Machine-learning estimates, not calculations

ML-estimated r²SCAN+rVV10 predicts that a Li(111)/YTaO4(001) stack (remark: this method failed a lab check: work of separation) has a work of separation of 1.21 J/m². ML-estimated r²SCAN+rVV10 gives Ti(0001) on C(001) (diamond structure) (remark: this method failed its lab check) a work of separation of 5.38 J/m². ML-estimated r²SCAN+rVV10 gives Pb(111) in contact with Ta-ended Ta2B(001) (CuAl2 structure) (remark: this method has passed no lab check, and failed one on pairs that react) a work of separation of 2.44 J/m². ML-estimated r²SCAN+rVV10 gives a ZnIn2Te4(100)/ScNiSb(100) stack a work of separation of 1.35 J/m².